Machine-learning estimates, not calculations

4H-SiC, vacancy left by a missing Si atom in the first coordination shell of a single Se atom replacing Si by ML-HSE06 (remark: shallow levels aren't counted) -> transition level above valence band (+1/0) 1.38 eV